Machine-learning estimates for known or invented materials

Calculations on KSr5TlIn2Te4Se7 (space group I422) with ML-r²SCAN+rVV10 shifted to the HSE06 gap yield a predicted absorption onset relative to the band gap of 0.216 eV. Calculations on La2Ti2O5Se2 (space group C2/m) with ML-r²SCAN shifted to the HSE06 gap yield a predicted absorption onset relative to the band gap of 0.534 eV. With ML-r²SCAN shifted to the HSE06 gap, we obtain for KCeAgS3 (space group Fmm2) a predicted absorption onset relative to the band gap of 0.171 eV. Calculations on C16H14Ga4I5N (space group Pc) with ML-r²SCAN+rVV10 shifted to the HSE06 gap yield a predicted absorption onset relative to the band gap of 0.094 eV. With ML-r²SCAN+rVV10 shifted to the HSE06 gap, we obtain for Na2UGe2S6 (space group C2/m) a predicted absorption onset relative to the band gap of 0.228 eV. With ML-r²SCAN shifted to the HSE06 gap, we obtain for Sr3Ga2O6 (space group R3) a predicted absorption onset relative to the band gap of 0.115 eV. Calculations on RbTcO4 (space group I41/a) with ML-r²SCAN shifted to the HSE06 gap yield a predicted absorption onset relative to the band gap of 0.069 eV. With ML-r²SCAN shifted to the HSE06 gap, we obtain for CaCuF6 (space group P-1) a predicted absorption onset relative to the band gap of 0.094 eV. Calculations on CuAuSe3S (space group P21/m) with ML-r²SCAN shifted to the HSE06 gap yield a predicted absorption onset relative to the band gap of 0.641 eV. With ML-r²SCAN+rVV10 shifted to the HSE06 gap, we obtain for Bi2MnS4 (space group C2/m) a predicted absorption onset relative to the band gap of 0.356 eV. With ML-r²SCAN+U+rVV10 shifted to the HSE06 gap, we obtain for Cs3Li3FeCl8 (space group C2/m) a predicted absorption onset relative to the band gap of 1.400 eV. Calculations on LaAlS3 (space group R-3) with ML-r²SCAN shifted to the HSE06 gap yield a predicted absorption onset relative to the band gap of 0.266 eV. Calculations on AgPTeO6 (space group P312) with ML-r²SCAN shifted to the HSE06 gap yield a predicted absorption onset relative to the band gap of 0.655 eV. Calculations on KTlAu2Cl4 (space group I222) with ML-r²SCAN+rVV10 shifted to the HSE06 gap yield a predicted absorption onset relative to the band gap of 0.320 eV. Calculations on CrSb(SeO3)4 (space group P21/c) with ML-r²SCAN shifted to the HSE06 gap yield a predicted absorption onset relative to the band gap of 0.288 eV. Calculations on Ba3Mg2Si2N6 (space group C2/c) with ML-r²SCAN shifted to the HSE06 gap yield a predicted absorption onset relative to the band gap of 0.373 eV.